Surrogate-model predictions

Task: estimate the ML-r²SCAN+rVV10 result for Pnma Ni2Si(101) on I4/mcm Mo2B(101).
Answer: interfacial work of separation 4.8 J/m^2

Task: estimate the ML-r²SCAN+rVV10 result for an YSi(010)/NbAu2(10-10) junction.
Answer: interfacial work of separation 2.8 J/m^2